Calculated results with some random noise added

With approximate hybrid DFT (HSE06), we obtain for C on O's site next to La on Hf's site in monoclinic HfO2 (P21/c) a transition level above valence band (-1/-2) of 3.71 eV.